crystal & space group & method & estimated energy gap [eV] \\
\hline
RhPd2Mn2 & I4/mmm & ML-DFT (r2SCAN) & 0.00 \\
rhombohedral LiCd$_{2}$IO$_{6}$ & R$\bar{3}$ & ML-DFT (PBEsol) & 1.49 \\
tetragonal Cd$_{4}$Al$_{3}$S$_{10}$ & I4/mmm & ML-r2SCAN+U & 0.00 \\
monoclinic La$_{3}$AsNS & P2$_{1}$/m & ML-r2SCAN+rVV10 & 0.00 \\